A fitted model's guesses for real and hypothetical materials:

| Formula | Space group | Case | Theory | Remark | Transition level ε(0/−) measured down from the CBM [eV] |
|---|---|---|---|---|---|
| wurtz-stannite Li2CdGeO4 | - | point defect Li_i | ML-r2SCAN+rVV10 with HSE06 band edges | further charges may be stable | 0.01 |
| Ba2LaSbO6 | C2/m | point defect N_O | ML-DD-RSH-CAM | further charges may be stable | 3.83 |
| NbO(AsO4) | P4/n | point defect H_i | ML-HSE06 | further charges may be stable | 0.67 |
| MgAs4 | P41212 | point defect C_As | ML-HSE06 | further charges may be stable | 0.96 |
| SiS2 | Ibam | As on Si's site | ML-HSE06 | further charges may be stable | 1.84 |
| Ca3TlN3 | C2/m | point defect V_Ca | ML-r2SCAN with HSE06 band edges | further charges may be stable | 0.72 |
| bismuth pentafluoride (BiF5) | I4/m | point defect Sn_Bi | ML-HSE06 | further charges may be stable | 1.58 |
| ThSi3O8 | C2/m | point defect Mn_Si | ML-r2SCAN with HSE06 band edges | further charges may be stable | 3.87 |